None of the values below was calculated or measured; each is a machine-learned estimate of what the named method would yield. Some random noise has been added.

The entry for KCl(001) (rock salt structure) coated with Ir(111), with 5.1 atoms of H per square nanometre at the boundary (remark: this method failed a lab check: a work of adhesion's change between two substrates) records the estimated r2SCAN+rVV10 work of separation as 0.5 J/m².
At the estimated r2SCAN+rVV10 level, the work of separation for W(110) on TiN(110) (rock salt structure) with an amount of F equivalent to 0.14 ML between them (remark: this method has passed no lab check, and failed one on pairs that react) is 2.4 J/m2.
The estimated r2SCAN+rVV10 prediction for the relaxed interfacial work of separation of a layer of Mo(110) on a substrate of fluorite-type CaF2(111) with 5.2e14 atoms/cm² of C sandwiched between them (remark: this method failed a lab check: a work of adhesion's change between two substrates) is about 0.4 J/m².
The estimated r2SCAN+rVV10 work of separation after relaxation for W(110)/HfO2(110) (polar orthorhombic hafnia structure) with S at a dose of 7.5e14 cm^-2 between film and substrate (remark: this method failed a lab check: a work of adhesion's change between two substrates) is about 0.7 J/m2.
Turning to the Pt(001)/TiSi2(001) (C54 structure) interface with a sheet density of 3.4e14 N atoms per cm² (remark: this method has passed no lab check, and failed one on pairs that react), the estimated r2SCAN+rVV10 relaxed work of adhesion amounts to about 4.6 J/m².
If estimated r2SCAN is used for Cd(0001) on FeSi-type RhSi(001) with O at 0.60 monolayer coverage where the two meet (remark: not checked against measurements), the resulting work of separation is about 1.0 J/m2.
Question: For the Au(111)/rock salt-type VC(001) interface after the addition of 0.67 ML of C (remark: this method has passed no lab check, and failed one on pairs that react), what is the relaxed separation energy per unit area in estimated r2SCAN+rVV10? Answer: 1.61 J/m2.
